Approximate values from a learned model for possibly hypothetical materials (not calculations).

ML-r2SCAN+rVV10 gives Mg(0001) on Al2SiO5(101) (andalusite structure) (remark: this method failed a lab check) a work of separation of 0.71 J/m².